Crystal & Space group & System & Method & Remark & Result \\
\hline
Ti$_{12}$Al$_{7}$SnRu$_{5}$ & Cmcm & (1 0 0)-oriented surface & an ML model of the study of adsorption in HSE06 (starting from r2SCAN's structures) & - & adsorption energy of N by HSE06 -2.57 eV \\
AgMg(110) deposited on potassium bromide (001) & - & - & ML-r2SCAN+rVV10 & this method failed a lab check & work of separation 0.30 J/m² \\
NbRu2Pt & P4/mmm & - & ML-r2SCAN+rVV10 & - & formation energy -0.46 eV/atom \\
Pd$_{3}$Sn(100) on top of cubic zinc sulfide (111)B, lattice match 3 & - & - & ML-r2SCAN+rVV10 with HSE06 band edges & this method failed a lab check & electron barrier 1.81 eV \\
Zn$_{2}$Pd$_{9}$Pt & P4/mmm & - & ML-hybrid DFT (HSE06) & - & predicted band gap 0.00 eV \\
LuSbO$_{4}$ & C2/c & (0 1 0)-oriented surface & ML-DFT (r2SCAN) & - & adsorption energy of H by r2SCAN 0.26 eV \\
Ga$_{3}$InGe$_{5}$ & Imm2 & (0 5 1)-oriented surface & ML-DFT (r2SCAN) & - & surface energy 0.84 J/m2 \\
amorphous Pb39Bi35Te26 oxide & - & - & ML-r2SCAN+rVV10 & a learned potential made the glass & density 7.61 g/cm³ \\